Estimates for ideal, clean interfaces

estimated r2SCAN+rVV10 run on interface between Re(0001) and ScPO4(100) (zircon structure) (remark: this method failed a lab check: a work of adhesion's change between two substrates) finished: work of separation = 0.81 J m-2
estimated r2SCAN+rVV10 run on cubic LaMg(100) on tetragonal PdHg(101) finished: work of separation = 2.47 J m-2
estimated r2SCAN+rVV10 run on β-TeO3(0001) on rhombohedral InF3(11-20) finished: work of separation = 1.23 J m-2
estimated r2SCAN+rVV10 run on cubic PdCu3(100) on B2 TiRe(110) finished: work of separation = 4.25 J m-2
estimated r2SCAN+rVV10 run on I41md NbAs(101) on Pa-3 PtAs2(110) (remark: this method failed a lab check: work of separation) finished: work of separation = 2.49 J m-2
estimated r2SCAN+rVV10 run on cubic BAs(111)A on ε-GaSe(0001) finished: work of separation = 0.28 J m-2
estimated r2SCAN+rVV10 run on hexagonal ScTe(10-13) on hexagonal LaGa2(10-11) finished: work of separation = 1.75 J m-2
estimated r2SCAN+rVV10 run on orthorhombic CrB(010) on hexagonal BeO(10-10) (remark: this method failed a lab check: work of separation) finished: work of separation = 1.31 J m-2